{"compound": "amorphous As11Te45Se44 (at.%)", "method": "ML-r2SCAN with HSE06's shift", "remark": "a learned potential made the glass; this method failed a lab check", "estimated optical band gap (Tauc) [eV]": 0.79}
{"compound": "Sc4F3Zn", "space_group": "R-3m", "method": "ML-r2SCAN, quasi-harmonic to first order", "r²SCAN orientation-averaged coefficient of linear thermal expansion at 300 K [ppm/K]": 16.1}
{"compound": "CuScO2", "space_group": "P63/mmc", "system": "O vacancy", "method": "ML-DD-RSH-CAM", "remark": "further charges may be stable", "(+1/0) defect level above the top of the valence band [eV]": 1.72}
{"compound": "ZnTe", "space_group": "F-43m", "system": "Li on Zn's site, in the growth that favours it most", "method": "ML-r2SCAN+rVV10 with HSE06 band edges", "remark": "further charges may be stable", "defect formation energy with EF halfway between the VBM and CBM [eV]": -0.22}
{"compound": "GdPd", "space_group": "Cmcm", "system": "neutral Pd vacancy defect (VPd), Pd-rich regime", "method": "ML-r2SCAN meta-GGA", "formation energy E_f [eV]": 2.08}
{"compound": "Nb5IrIn2", "space_group": "I4/mcm", "system": "(101) surface", "method": "ML-r2SCAN meta-GGA", "WF [eV]": 4.12}
{"compound": "Al2Te5", "space_group": "C2/m", "system": "Al–Te antisite pair, charge: 0", "method": "ML-r2SCAN+rVV10", "energy cost of swapping two nearby atoms [eV]": 2.14}
{"compound": "Li5SiP3", "space_group": "P2_1/c", "method": "ML-r2SCAN meta-GGA", "valence-band hole effective mass [m0]": 0.93}
{"compound": "Ba3Rh2Ga4", "space_group": "C2/m", "system": "(100) surface", "method": "ML-r2SCAN meta-GGA", "surface energy [J/m2]": 0.63}
{"compound": "Mo2NiW2", "space_group": "Immm", "system": "W migration by the vacancy mechanism, path: the easiest", "method": "ML-r2SCAN on a learned potential's paths", "migration energy ΔEm [eV]": 2.09}
{"compound": "Rh5Ge4Sc", "space_group": "P4/mmm", "method": "ML-r2SCAN meta-GGA", "plasma frequency [eV]": 4.50}
{"compound": "amorphous Ta2O5–TiO2–ZrO2 (42.9 mol% Ta2O5, 31.4 mol% TiO2, 25.7 mol% ZrO2)", "method": "ML-r2SCAN+rVV10", "remark": "a learned potential made the glass", "Young's modulus E [GPa]": 103}
{"compound": "Nb3C2", "space_group": "Pnma", "method": "ML-r2SCAN meta-GGA", "plasma frequency [eV]": 2.94}
{"compound": "Mg3AlSbO7", "space_group": "I4mm", "system": "(101) surface, from the bulk band edges", "method": "ML-r2SCAN meta-GGA", "ionization potential [eV]": 6.02}
{"compound": "SrU2Se5", "space_group": "P2_1/c", "method": "ML-r2SCAN meta-GGA", "valence-band hole effective mass [m0]": 4.6}
{"compound": "InGaI4", "space_group": "Pnna", "system": "(110) surface", "method": "ML-r2SCAN+rVV10", "surface energy [J/m2]": 0.15}
{"compound": "MgAuScO3", "space_group": "R-3m", "method": "ML-HSE06 hybrid DFT", "estimated energy band gap [eV]": 3.13}
{"compound": "MgSn2F9", "space_group": "P-1", "method": "ML-r2SCAN meta-GGA", "high-frequency dielectric constant ε∞": 2.29}
{"compound": "Lu3Ni4As4", "space_group": "Immm", "method": "ML-r2SCAN+rVV10", "incompressibility [GPa]": 137}
{"compound": "Ba5Eu2Ti2O11F2", "space_group": "Pmmn", "system": "(110) surface", "method": "ML-r2SCAN meta-GGA", "ionization potential [eV]": 3.71}
{"compound": "amorphous MgO–Ga2O3–HfO2 (75.7 mol% MgO, 8.1 mol% Ga2O3, 16.2 mol% HfO2)", "method": "ML-r2SCAN+rVV10", "remark": "a learned potential made the glass", "E_form [eV per atom]": -2.91}
{"compound": "Ba2AgZn3Si4", "space_group": "Cmmm", "method": "ML-r2SCAN meta-GGA", "enthalpy of formation [eV per atom]": -0.30}
{"compound": "amorphous Ge49Ti29Ir22 oxide", "method": "ML-r2SCAN meta-GGA", "remark": "a learned potential made the glass", "low-frequency dielectric constant": 10.9}
{"compound": "CoAl(110) bonded to Hf-terminated orthorhombic perovskite-structured SrHfO3(101)", "method": "ML-r2SCAN+rVV10", "remark": "this method failed a lab check", "separation work [J/m2]": 1.58}
{"compound": "ZnGa2CuIr", "space_group": "Cmcm", "method": "ML-r2SCAN+rVV10", "shear modulus μ [GPa]": 56}
{"compound": "BaCa7Gd14Nb2O34", "space_group": "C2/c", "method": "ML-PBE0", "high-frequency dielectric constant ε∞": 3.67}
{"compound": "amorphous Ge13Si13Sb17Se44S13 (at.%)", "method": "ML-r2SCAN+D3", "remark": "a learned potential made the glass", "estimated E_gap (excl. tail states) [eV]": 1.74}
{"compound": "U2Ni2Bi", "space_group": "Cmmm", "system": "(010) surface", "method": "ML-RPBE", "hydrogen adsorption energy calculated with the RPBE functional [eV]": -0.45}
{"compound": "Mg3CuGa12", "space_group": "P4/mmm", "method": "ML-r2SCAN meta-GGA", "enthalpy of formation [eV per atom]": 0.02}
{"compound": "cubic MgAu(110) contact on cubic NaF(100)", "method": "ML-r2SCAN+rVV10 with HSE06 band edges", "remark": "this method failed a lab check", "n-type Schottky barrier height [eV]": 2.32}
{"compound": "AlAs/In0.75Ga0.25As0.3125P0.6875 on GaAs(001)", "method": "ML-HSE06 + spin-orbit coupling", "remark": "this method failed a lab check", "Ec(In0.75Ga0.25As0.3125P0.6875) - Ec(AlAs) [eV]": -0.34}
{"compound": "CuZn(110) bonded to TiO2(100) (rutile type)", "method": "ML-r2SCAN+rVV10 with HSE06 band edges", "n-type Schottky barrier height [eV]": 0.29}